Estimates, from a fitted model

Each compound, then its ML-estimated formation enthalpy [eV/atom]
MoIr2Sn is -0.21
AsH3F2 is -0.97
Al3Ag5 is -0.09
Ce3Cd is -0.20
Sc3PSe3 is -1.83
CuI2 is -0.23
Li2H2MoO5 is -1.87
Nd0.96La0.04CoO2.985 is -2.59
MnHf9O20 is -3.64
Hg0.98Cd0.02Te (space group F-43m, #216) is -0.17
K9Mg3P5 is -0.56
Ir8O23 is -0.60
InO (indium(II) oxide) is -1.59
TlPd2 is -0.30
BaAl4O7 is -3.47
LiAuCl4 (lithium tetrachloroaurate(III)) is -0.92